Predictions of a model fitted to DFT (not calculations):

When amorphous Co62Zr19Mo13N6 is calculated with ML-r²SCAN (remark: a learned potential made the glass), the formation energy relative to the pure elements is -0.04 eV per atom. We ran ML-r²SCAN on amorphous N55B29Y8Co8 (remark: a learned potential made the glass) and found that its formation energy relative to the pure elements is -1.02 eV per atom. We ran ML-r2SCAN+rVV10 on amorphous Sn36Ga33Zn31 oxide (remark: a learned potential made the glass) and found that its formation energy relative to the pure elements is -1.79 eV per atom. We ran ML-r2SCAN+rVV10 on amorphous Sb29In19Se52 (remark: a learned potential made the glass) and found that its formation energy relative to the pure elements is -0.29 eV per atom. When amorphous 89Nb2O5–11Al2O3 (mol%) is calculated with ML-r2SCAN+rVV10 (remark: a learned potential made the glass), the formation energy relative to the pure elements is -2.87 eV per atom. We ran ML-r2SCAN+rVV10 on amorphous Al0.58Si0.42O1.022N0.459 (remark: a learned potential made the glass) and found that its formation energy relative to the pure elements is -2.45 eV per atom. When amorphous 83SiO2–14.6B2O3–2.3P2O5 (mol%) is calculated with ML-r2SCAN+rVV10 (remark: a learned potential made the glass), the formation energy relative to the pure elements is -2.85 eV per atom. We ran ML-r2SCAN+rVV10 on amorphous Ge44Ga15S41 (remark: a learned potential made the glass) and found that its formation energy relative to the pure elements is -0.23 eV per atom. When amorphous O58H13Zr15N14 (2.224 g/cc) is calculated with ML-r2SCAN+rVV10 (remark: a learned potential made the glass), the formation energy relative to the pure elements is -2.35 eV per atom. When amorphous Hf64Ba22Si14 oxynitride with 50% N is calculated with ML-r2SCAN+rVV10 (remark: a learned potential made the glass), the formation energy relative to the pure elements is -2.50 eV per atom. We ran ML-r2SCAN+rVV10 on amorphous Ge45Sb26Te29 (remark: a learned potential made the glass) and found that its formation energy relative to the pure elements is 0.11 eV per atom. We ran ML-r2SCAN+rVV10 on amorphous Ge0.92Ca0.08O0.66N0.84 (remark: a learned potential made the glass) and found that its formation energy relative to the pure elements is -0.96 eV per atom. When amorphous zirconium silicon aluminum oxynitride (Si/(Zr+Si+Al) = 0.13, Al/(Zr+Si+Al) = 0.04, N/(N+O) = 0.5) is calculated with ML-r2SCAN+rVV10 (remark: a learned potential made the glass), the formation energy relative to the pure elements is -2.52 eV per atom. When amorphous 64SrO–32TiO2–4HfO2 (mol%) is calculated with ML-r2SCAN+rVV10 (remark: a learned potential made the glass), the formation energy relative to the pure elements is -3.32 eV per atom. We ran ML-r2SCAN+rVV10 on amorphous 38.9La2O3–50SiO2–11.1HfO2 (mol%) (remark: a learned potential made the glass) and found that its formation energy relative to the pure elements is -3.54 eV per atom. When amorphous Sb31As29S40 is calculated with ML-r2SCAN+rVV10 (remark: a learned potential made the glass), the formation energy relative to the pure elements is -0.06 eV per atom.